Properties predicted by machine learning for possibly hypothetical materials.

Calculations on Cs₅SbO₄ in C2/m, No. 12 with ML-r²SCAN yield a predicted minimum direct band gap of 1.8 eV.
Calculations on Cd₂TiHfSr₂O₈ in C2/m, No. 12 with ML-GW (G0W0 from r2SCAN) yield a predicted minimum direct band gap of 4.3 eV.
With ML-HSE, we obtain for CaSn₂O₃ in Fddd, No. 70 a predicted minimum direct band gap of 1.8 eV.
Calculations on Ca₃Ag₄F₁₀ in Immm, No. 71 with ML-r2SCAN+U yield a predicted minimum direct band gap of 2.1 eV.
Calculations on BiK₃O₄ in P2/c, No. 13 with ML-HSE yield a predicted minimum direct band gap of 2.7 eV.
With ML-HSE, we obtain for MgHfO2(OH)2 in P21/c a predicted minimum direct band gap of 6.4 eV.
With ML-r2SCAN+rVV10, we obtain for Li₆Te₂Os₃Br₁₉ in R3̄, No. 148 a predicted minimum direct band gap of 0.3 eV.
Calculations on ZnCuLiF₆ in P3̄1c, No. 163 with ML-HSE yield a predicted minimum direct band gap of 3.7 eV.
Calculations on Y12Zn2Fe3Cu11O31 in Amm2 with ML-r2SCAN+U yield a predicted minimum direct band gap of 1.2 eV.
With ML-HSE, we obtain for CeCs₂Br₂Cl₄ in I4/mmm, No. 139 a predicted minimum direct band gap of 3.0 eV.
Calculations on RbCS in I4/mmm with ML-r²SCAN yield a predicted minimum direct band gap of 2.6 eV.
With ML-GW (G0W0 from r2SCAN), we obtain for InLa₃O₆ in R3̄, No. 148 a predicted minimum direct band gap of 5.6 eV.
With ML-HSE, we obtain for AgBaSrYTi4O12 in Pmm2 a predicted minimum direct band gap of 3.2 eV.
With ML-r2SCAN+rVV10, we obtain for BeGe2N2 in P1 a predicted minimum direct band gap of 0.8 eV.
With ML-HSE, we obtain for BaMgHf₂O₆ in C2/c, No. 15 a predicted minimum direct band gap of 5.7 eV.
With ML-r2SCAN+rVV10, we obtain for GaRbBr₄ in Pnma, No. 62 a predicted minimum direct band gap of 4.1 eV.